Values estimated by a neural network for materials that may not exist (not simulated directly)

- lanthanum phosphate (LaPO4) [I41/amd], at 300 kelvin: ML-r2SCAN meta-GGA CV 2.02 MJ/(m³ K)
- YMnO4 [I41/amd], at 300 kelvin: ML-r2SCAN+U CV 2.37 MJ/(m³ K)